Estimates for ideal, clean interfaces

Formula  Functional  Work of separation [J/m²]
hexagonal Ti(10-10)/tetragonal NbPd3(112) interface  ML-predicted r2SCAN+rVV10  4.57
F-43m CdSe(100) on I4/mcm KN3(001)  ML-predicted r2SCAN+rVV10  0.43